Calculated results with some random noise added

Calculations on migration of the Si_Pt–Vac_Pt pair in fcc Pt (space group Fm3̄m, No. 225) with approximate r²SCAN (remark: The final single points moved r2SCAN's barrier by -0.10 eV, so it depends on the k-points, or on which electronic state a run finds) yield a migration barrier in all three dimensions of 0.38 eV.
With approximate r²SCAN, we obtain for migration of the P_Ge–Vac_Ge pair in diamond-cubic Ge (space group Fd3̄m, No. 227) (charge state -1) (remark: At the lowest form or the saddle a carrier is only weakly bound, and spreads over much of the supercell) a migration barrier in all three dimensions of 0.64 eV.
With approximate HSE06, we obtain for migration of the N_Si–Vac_Si pair in 3C-CSi (space group F4̄3m, No. 216) (charge state +1, unpaired electrons: 2) (remark: In r2SCAN a form with the empty site further from the guest, or the host further rearranged, lies up to 0.4 eV below the lowest compact form; In r2SCAN the search met a form with two or more host atoms on other elements' sites, 6.0 eV under the path's top; The r2SCAN search in 128 sites also met a path whose top is at only about 4.5 eV) a migration barrier in all three dimensions of 5.31 eV.
With approximate HSE06, we obtain for Moᵢ diffusion in bixbyite O₃Y₂ (space group Ia3̄, No. 206) (charge state +2, unpaired electrons: 2) (remark: If the spin changes on the way, to 4 unpaired electrons, the barrier in r2SCAN could be as low as 2.21 eV; If the spin changes on the way, to 4 unpaired electrons, the barrier in HSE06 could be as low as 2.28 eV) a migration barrier in all three dimensions of 2.96 eV.
With approximate HSE06, we obtain for migration of the F_N–Vac_N pair in hexagonal BN (space group P6₃/mmc, No. 194) (charge state +3) (remark: r2SCAN's barrier changed by -0.39 eV from the smaller supercell to the larger, so it may not be converged in the cell's size; The guest and the vacancy have formal charges of one sign, so they may repel, and be kept together only by the definition; At the highest saddle the closed shell isn't the lowest electronic state) a migration barrier in all three dimensions of 4.6 eV.
Calculations on migration of the Ga_Cu–Vac_Cu pair in fcc Cu (space group Fm3̄m, No. 225) with approximate r²SCAN yield a migration barrier in all three dimensions of 0.4 eV.
Calculations on Bᵢ diffusion in zinc-blende InP (space group F4̄3m, No. 216) (charge state +3) with approximate HSE06 (remark: The lowest form's or the saddle's largest moves, in the smaller cell and then in HSE06, add up to over 0.8 Å, so HSE06's value is less sure) yield a migration barrier in all three dimensions of 1.63 eV.
Calculations on Bᵢ diffusion in rhombohedral FOY (space group R3̄m, No. 166) (charge state +3) with approximate HSE06 (remark: In r2SCAN a form with the displaced host atom further from the guest, or the host further rearranged, lies up to 0.2 eV below the lowest compact form; In r2SCAN the search met a form with two or more host atoms on other elements' sites, 1.2 eV under the path's top) yield a (0 0 1) in-plane migration barrier of 0.99 eV.